Estimates, from a fitted model

For each compound: ML-estimated θ_D [K]; ML-estimated atomic volume Ω [Å³]; ML-estimated total thermal conductivity [W/(cm K)]; ML-estimated formation enthalpy [eV/atom]
PbFeF₆ (R3̄m, no. 166) is 237, 14.0, 0.0176, -2.35
strontium monoiodide (Fm3̄m, no. 225) is 142, 39, 0.142, -1.60
BaFe4N12 (Im-3) is 420, 12.6, 0.064, 0.12
cobalt diboride is 801, 7.5, 0.404, -0.19
Be12Pt (I4/mmm) is 796, 8.5, 0.57, -0.18
NaCuVO₄ is 429, 11.9, 0.0254, -1.96
K2Si0.8Ge0.2As2 is 201, 30, 0.0134, -0.53
Ce₂(PtNi)₅ is 296, 16.0, 0.269, -0.57
LiBa₂InSi₂ (Pnma, no. 62) is 250, 28, 0.0122, -0.47
SrSm2NiO5 is 372, 13.7, 0.0237, -3.04
RbSc2O4 is 450, 14.4, 0.0317, -3.28
HoB₂Pt₂C is 336, 12.7, 0.148, -0.63
Mn₀.₀₂Sc₀.₉₈Nd₂Si is 235, 27, 0.0313, -0.53
Ni₆Nb₆C is 414, 13.5, 0.057, -0.34
KBa₆La₂Ru₈O₂₆ is 397, 13.6, 0.0163, -2.16
Mo₅P₀.₂₉B₂.₇₁ is 546, 11.9, 0.261, -0.38
Na₅Se₃ is 262, 25, 0.0222, -1.17
Hf₀.₉₄Zr₀.₀₆N₀.₉₇O₀.₀₁ (Fm3̄m, no. 225) is 437, 11.6, 0.492, -1.94
Lu3Zr2Nb3Ga3Ni10 is 312, 15.3, 0.124, -0.49
AlMo6S8 is 297, 18.0, 0.0282, -0.82
DyZr₄P₁₂ is 480, 17.4, 0.057, -0.99
Na₇H₂O₆ is 380, 12.8, 0.0416, -1.39
Nb₄SiPd is 380, 16.5, 0.130, -0.41
BaGdAgO3 is 272, 17.8, 0.0160, -2.61
Nb₂SnN is 338, 15.2, 0.227, -0.72
K₀.₇Na₀.₃F is 363, 17.0, 0.0411, -2.95
CsGaSn₂O₆ is 406, 14.4, 0.0417, -2.04
Ba₂RhH₄ is 232, 17.6, 0.0199, -0.56
RbSrPSe₄ is 168, 31, 0.0086, -1.17
BaSb₇Mn₂GaAl₄ is 230, 27, 0.0203, -0.41
AgBr₀.₀₃Cl₀.₉₇ is 157, 22, 0.0073, -0.65
SnTe₃ is 149, 32, 0.0362, -0.17